Estimated by a model fitted to DFT

Calculations on hexagonal Dy (10-10) grown on orthorhombic ZrPtGe (100) with ML-estimated r2SCAN+rVV10 yield a work of separation of 3.38 J/m2. With ML-estimated r2SCAN+rVV10, we obtain for cubic Fe (100) grown on tetragonal LaOCl (001) (remark: this method failed a lab check: work of separation) a work of separation of 0.59 J/m2. Calculations on tetragonal SrGa4 (103) grown on trigonal BaMg2P2 (10-11) with ML-estimated r2SCAN+rVV10 (remark: this method failed a lab check: work of separation) yield a work of separation of 1.06 J/m2. Calculations on trigonal SrZn2P2 (0001) grown on trigonal CaI2 (0001) with ML-estimated r2SCAN+rVV10 yield a work of separation of 0.23 J/m2. With ML-estimated r2SCAN+rVV10, we obtain for Fm-3m TiN(100) on Cmcm Hf3AlN(021) a work of separation of 2.72 J/m2. Calculations on hexagonal Hf (10-11) grown on ilmenite-type CaSnO3 (0001) with ML-estimated r2SCAN+rVV10 (remark: this method failed a lab check: work of separation) yield a work of separation of 1.89 J/m2. Calculations on Li (110) deposited on YSi (111) with ML-estimated r2SCAN+rVV10 (remark: this method has passed no lab check, and failed one on pairs that react) yield a work of separation of 1.37 J/m2. With ML-estimated r2SCAN+rVV10, we obtain for hexagonal SrPd5 (10-10) grown on cubic GaN (110) (remark: this method failed a lab check: work of separation) a work of separation of 2.06 J/m2.